Estimates for ideal, clean interfaces

Formula, Method, Remark, W_sep [J m⁻²]
C2/c Cu6Sn5(100) on Pnma ScAlO3(100), ML-estimated r2SCAN+rVV10, this method failed a lab check: work of separation, 0.95
Pt(001) in contact with C(001) (diamond type), ML-estimated r2SCAN+rVV10, this method failed its lab check, 3.65
hexagonal MnTe(0001)/orthorhombic BaCu2Se2(100) interface, ML-estimated r2SCAN+rVV10, -, 0.88
I4/m Ti5Se4(110) on P-3m1 CaCd2P2(10-11), ML-estimated r2SCAN+rVV10, this method failed a lab check: work of separation, 0.76
tetragonal Sn(110)/rock-salt NaI(100) interface, ML-estimated r2SCAN+rVV10, this method failed a lab check: work of separation, 0.24
rhombohedral Ba3Nb2O8(01-12)/loellingite FeAs2(001) interface, ML-estimated r2SCAN+rVV10, -, 0.85
orthorhombic FeAl3Si2(001)/A15 Nb3Te(100) interface, ML-estimated r2SCAN+rVV10, -, 3.49
hexagonal AgCoO2(0001)/rhombohedral ZnSnF6(01-12) interface, ML-estimated r2SCAN+rVV10, -, 0.59
P63/mmc Zr3Al3C5(0001) on P21/c MoO2(010), ML-estimated r2SCAN+rVV10, -, 3.14
bcc Nb(110)/cubic Pd16S7(110) interface, ML-estimated r2SCAN+rVV10, -, 4.16
V(110) in contact with molybdenum disilicide-structured MoSi2(001), ML-estimated r2SCAN+rVV10, "this method has passed no lab check, and failed one on pairs that react", 4.83
La(001) in contact with ζ-Fe2N-structured V2C(111), ML-estimated r2SCAN+rVV10, "this method has passed no lab check, and failed one on pairs that react", 2.86